ML estimates for real and hypothetical materials (not first-principles results)

We ran ML-DFT-r2SCAN on InNi₁₂Ti₃ (P4/mmm, no. 123) and found that its optical dielectric constant (real part, 633 nm) is -7.2.
We ran ML-DFT-r2SCAN on TlH₂AsO₃ (Pna2₁, no. 33) and found that its electron polaron coupling constant α is 4.5.